## AcCr4EuO16Rb2 in C2/m
ML-r2SCAN results
effective mass of a hole (m*h): 19 m_0

## CdS in P63mc, Y-for-Cd substitution
ML-HSE06 results
remark: further charges may be stable
(+/0) thermodynamic transition level above the valence band edge: 2.2 eV

## In0.5Ga0.5As0.9375P0.0625/In0.875Ga0.125P heterojunction on a (001) GaAs substrate
ML-HSE06 + spin-orbit coupling results
remark: this method failed a lab check
conduction band offset ΔEc (positive if lower in the first layer): 0.2 eV

## O3ZnZr in R-3
ML-r2SCAN results
G: 47 GPa

## Mg6Ga3Ag3Bi3S16 in P-1
ML-r2SCAN results
clamped-ion dielectric permittivity ε(∞): 6.9

## orthorhombic magnesium stannide (100) with a tetragonal zirconium monosulfide (001) overlayer
ML-r2SCAN+rVV10 with HSE06 band edges results
remark: this method failed a lab check
Schottky barrier height for electrons: 0.3 eV

## CoFe6Ge in R-3m, (01-15) facet
ML-r2SCAN results
work function: 4.3 eV

## germanium/gallium(III) sulfide interface
ML-r2SCAN with hybrid band edges results
remark: a learned potential made the glass; this method failed a lab check
conduction band offset ΔEc (positive if lower in the semiconductor): 1.7 eV

## single-layer molybdenum diselenide/Hf0.7Sc0.3O1.13N0.48 interface
ML-r2SCAN with hybrid band edges results
remark: a learned potential made the glass; this method failed a lab check
conduction band offset ΔEc (positive if lower in the semiconductor): 1.7 eV

## Zn0.6875Cd0.3125S0.125Se0.875/CdTe on InP(001)
ML-HSE06 + spin-orbit coupling results
remark: this method failed a lab check
conduction band offset ΔEc (positive if lower in the first layer): 0.3 eV

## silicon magnesium titanium oxynitride glass (Mg/(Si+Mg+Ti) = 0.44, Ti/(Si+Mg+Ti) = 0.05, N/(N+O) = 0.34)
an ML model of a learned potential results
mass density: 2.8 g/cc

## In0.75Ga0.25As/Hg0.125Zn0.4375Cd0.0625Mg0.375Se on AlAs0.25Sb0.75(001)
ML-HSE06 + spin-orbit coupling results
remark: this method failed a lab check
valence band offset ΔEv (positive if lower in the second layer): 0.9 eV

## As3MgO13V3 in P21/m
ML-HSE06 results
predicted electronic band gap: 2.9 eV

## CrMoW4 in P4/mmm, (110) facet
ML-r2SCAN results
work function: 4.8 eV

## platinum silicide on an AlGaAs2(001) substrate
ML-r2SCAN results
interfacial energy σ: 0.7 J m-2

## glassy Zr0.67Ni0.17Au0.09Si0.07
ML-r2SCAN results
remark: a learned potential made the glass
formation energy relative to the pure elements: -0.3 eV/atom